{"compound": "aluminum lead sulfide Al2Pb2S7", "space_group": "C2/c, #15", "system": "temperature: 300", "method": "ML-DFT-r2SCAN", "directionally averaged lattice thermal conductivity κl at 300 K for a monoisotopic composition (Peierls–Boltzmann equation, r2SCAN) [W m⁻¹ K⁻¹]": 0.69}
{"compound": "film of trigonal PtSe2(0001) on rhombohedral KLaO2(10-14)", "method": "ML-r2SCAN+rVV10 with HSE06 band edges", "remark": "this method failed a lab check", "electron injection barrier [eV]": 4.10}
{"compound": "titanium monoselenide(001) surface", "space_group": "I-4, #82", "method": "ML-r2SCAN+rVV10", "surface energy γ [J/m^2]": 0.94}
{"compound": "AlAs0.4375P0.5625/In0.375Ga0.625As on In0.625Ga0.375P(001)", "method": "ML-HSE06 + spin-orbit coupling", "remark": "this method failed a lab check", "valence-band edge of AlAs0.4375P0.5625 above that of In0.375Ga0.625As [eV]": -0.78}
{"compound": "Ge3SbO8", "space_group": "Immm, #71", "method": "ML-DFT-r2SCAN", "E_form [eV/atom]": -1.59}
{"compound": "La12Ga20O47S(001) surface", "space_group": "P1, #1", "method": "ML-DFT-r2SCAN", "surface energy γ [J/m^2]": 1.16}
{"compound": "intermetallic BaCaPt2", "space_group": "P4/mmm, #123", "method": "ML-DFT-r2SCAN", "plasma energy ħω_p [eV]": 3.36}
{"compound": "interface between crystalline HfTaC2 and a-SiO2", "method": "ML-DFT-r2SCAN", "remark": "a learned potential made the glass", "unrelaxed interfacial separation energy per unit area [J/m^2]": 1.07}